Predictions of a model fitted to DFT for real and hypothetical materials

At the ML-r2SCAN+rVV10 level, AlSi2As (R3m) (temperature: 300) shows an isotopically pure average lattice thermal conductivity at 300 K (r2SCAN, BTE) of 73 W/m·K.
According to ML-HSE06, a (100) slab of Sr₅As₄ (#64) (from the bulk band edges) has an IP of 4.80 eV.
According to ML-HSE06, Li₃Be₃ZnGa₃Se₃S₇ (#33) has an estimated energy gap of 3.87 eV.
According to ML-r2SCAN+rVV10, SrAsTe₃ (#14) (remark: without LO-TO splitting) has a highest optical phonon frequency at Γ of 234 cm⁻¹.
According to ML-r2SCAN, La₃MgIr₈ (#160) has a free-carrier plasma frequency of 2.58 eV.
At the ML-HSE06 level, K₂CdPu₃O₁₂ (#1) shows an estimated energy gap of 2.51 eV.
According to ML-r2SCAN+rVV10, a (111) slab of RbAu₃Te₃ (#223) has a surface energy per unit area of 0.33 J m⁻².
At the ML-r2SCAN with hybrid band edges level, the interface between amorphous Nb₀.₉Sc₀.₁O₂.₄ and InP (remark: a learned potential made the glass; this method failed a lab check) shows an electron injection barrier of 1.35 eV.
At the ML-r2SCAN level, a neutral Y vacancy (V_Y) in Y₂Pt₅Si₂ (#123) (at the Y-rich extreme) shows an E_f of 4.22 eV.
At the ML-r2SCAN+rVV10 level, the N–In antisite pair in C₂H₆BaN₈In₄ (#15) (charge: 0) shows a total energy change on exchanging the positions of two nearby atoms of 3.98 eV.
At the ML-r2SCAN level, Ag₆CeO₅ (#107) shows a hole effective mass m_p* of 1.81 m_0.
According to ML-r2SCAN, a (103) slab of LaNi₂Ge₂ (#139) has a r²SCAN ΔE_ads(F) of -1.83 eV.